Surrogate-model predictions

ML-predicted HSE06 gives Ag on Hf's site next to interstitial K in monoclinic HfO2 [P21/c] a Fermi-level-dependent binding energy at mid-gap of 1.58 eV.